* HfGe2O6 (P42/mnm): ML-r2SCAN+U electron effective mass 0.4 m0
* DyMn12 (I4/mmm, no. 139), Dy/Mn site exchange, charge: 0: ML-r²SCAN energy cost of swapping two nearby atoms 1.6 eV
* Hf3ZnTe4 (Pmm2), (113) surface: ML-r2SCAN+rVV10 surface energy per unit area 0.9 J/m2
* Tl3La on amorphous HfSiO4: ML-r²SCAN (remark: a learned potential made the glass) unrelaxed work of separation 1.2 J/m2
* C12H10Co2O11S2 (C2/c, no. 15): ML-r2SCAN+rVV10 effective mass of a hole (m*h) 12 m0
* BaZr0.25Ti0.75O3/SrSn0.5Ti0.5O3 on BaSn0.5Ge0.5O3(001): an ML model of a dielectric-dependent hybrid+SOC (remark: this method failed a lab check) VBO (BaZr0.25Ti0.75O3 relative to SrSn0.5Ti0.5O3) 0.3 eV
* K3GaF6 (potassium hexafluorogallate) (P21/c, no. 14): ML-HSE estimated bandgap 8.6 eV
* amorphous Si3N4 deposited on SiGe: ML-r2SCAN with hybrid band edges (remark: a learned potential made the glass; this method failed a lab check) CBO (Si3N4 relative to SiGe) 1.9 eV
* Mn4AuGaSe2 (P-6m2, no. 187): ML-r²SCAN free-carrier plasma frequency 2.1 eV
* Sc8V7AsO32 (I4/mmm, no. 139), T/K = 300: ML-r²SCAN lattice thermal conductivity κ_pure of isotopically pure material 3 W/(m K)
* NbTl28I21F12 (Pnma, no. 62), T/K = 300: ML-r2SCAN+rVV10 lattice thermal conductivity κ_pure of isotopically pure material 0.27 W/(m K)
* TiB2(10-12) (P6/mmm) contact on Ba3Nb2O8(0001) (R-3m): ML-r2SCAN+rVV10 with HSE06 band edges (remark: this method failed a lab check) n-type Schottky barrier height 0.8 eV
* AgMnI4 (I-4, no. 82): ML-HSE estimated bandgap 0.0 eV
* Sr3Be electrode on amorphous Al2O3: ML-r²SCAN (remark: a learned potential made the glass; this method failed a lab check) effective metal work function 3.3 eV
* amorphous Y46Mo30Si24 oxide: ML-r2SCAN with HSE06's shift (remark: a learned potential made the glass; this method failed a lab check) estimated optical band gap (Tauc) 4.2 eV
* largely disordered YBi electrode on amorphous HfO2, with 4.5 interfacial O atoms per nm²: ML-r²SCAN (remark: a learned potential made the glass; this method failed a lab check) effective metal work function 3.7 eV